Estimates, from a fitted model

# ML-estimated compression modulus [GPa]; ML-estimated hardness [gigapascals]
MnAsS 54 3.4
Li0.85Na0.15ScBr4 16.3 0.9
N2SnC 45.1 4.1
Dy6I7 29.6 1.3
Al2Se5 21.7 1.5
SrCo4Sb12 91 5.5
FeEuP2 70 5.1
Fe1.75Ni1.25P 176 6.9
OsMg 152 4.9
TaBi2NbO8 (P42/mnm, tetragonal) 110 5.0
rock-salt FeH 172 5.9
Y2FeTe4 41.4 2.0
Ni2Cr2Mn2O7 165 8
OsLu3O7 163 12
VTb3O7 138 9
Ta0.651V0.279Se2 (P-3m1, trigonal) 42.7 2.4